Rough figures, taken from calculations and perturbed at random

| Formula | Space group | Case | Functional | Remark | Result |
|---|---|---|---|---|---|
| hexagonal La2O3 | - | Ge on La's site next to a vacancy of O | approximate HSE06 | - | ε(+3/+1) − E_V 3.25 eV |
| beta-Ga2O3 | - | S_O-H_i complex | approximate HSE06 | S_O–H_i(+5) may not be converged; the host may rearrange around S_O–H_i(+5) | ε(+5/+3) − E_V 1.44 eV |
| theta-Al2O3 | C2/m | Mg on Al's site next to Mg on Al's site | approximate HSE06 | - | transition level above valence band (+1/0) 0.29 eV |
| hafnon, HfSiO4 | - | P_Si-Ti_Hf complex | approximate HSE06 | - | ε(-1/-2) − E_V 5.67 eV |
| zinc-blende GaAs | - | copper substituting for gallium beside substitutional boron on the gallium sublattice | approximate HSE06 | - | ε(-1/-2) above the valence band maximum 0.56 eV |
| bixbyite Sc2O3 | - | substitutional Al on the Sc sublattice | approximate HSE06 | - | energy of the +1/0 transition above the valence band top 0.18 eV |
| 3C-SiC | - | complex of the C_Si substitutional defect and interstitial H at nearest-neighbour separation | approximate HSE06 | - | (+1/0) level measured from the valence band maximum 1.48 eV |
| ferroelectric orthorhombic HfO2 | - | Lu_Hf substitution | approximate HSE06 | - | 0/-1 level, VBM-referenced 0.22 eV |
| MgO | Fm-3m | Ti_Mg substitutional defect as a nearest neighbour of a vacancy on the Mg sublattice | approximate HSE06 | - | 0/-1 level, VBM-referenced 4.76 eV |
| α-quartz SiO2 | - | nearest-neighbor pair of germanium replacing a silicon atom and gallium at a silicon site | approximate HSE06 | - | energy of the 0/-1 transition above the valence band top 1.21 eV |
| anatase TiO2 | - | Mg_Ti-Nb_Ti complex | approximate HSE06 | the host may rearrange around Mg_Ti–Nb_Ti(+2); the host may rearrange around Mg_Ti–Nb_Ti(+1) | transition level above valence band (+2/+1) 1.38 eV |
| HfZrO4 | Pc | C at an O site next to N in place of one O atom, an ordered alloy | approximate HSE06 | a level of C_O–N_O may be missing | energy of the 0/-1 transition above the valence band top 3.7 eV |
| ZrSiO4 | I41/amd | first-neighbour pair formed by the V_O defect and a single F atom replacing O | approximate HSE06 | - | thermodynamic +1/-1 level above the valence band 5.01 eV |
| silicon | - | Se_Si substitution | approximate HSE06 | - | transition level above valence band (+1/0) 0.8 eV |
| zinc-blende CdTe | - | Na-on-Cd substitution next to P on the Te sublattice | approximate HSE06 | - | position of the -1/-2 level above the VBM 1.07 eV |
| cubic Y2O3 | - | interstitial O as a nearest neighbour of one O atom in an interstitial position | approximate HSE06 | - | +1/0 ionization level above the VBM 1.48 eV |